{"compound": "NaTaO3–KTaO3 heterointerface (substrate: Ba0.5Pb0.5SnO3(001))", "method": "an ML model of a dielectric-dependent hybrid with spin–orbit coupling", "remark": "this method failed a lab check", "barrier height for holes going from NaTaO3 to KTaO3 [eV]": 0.00}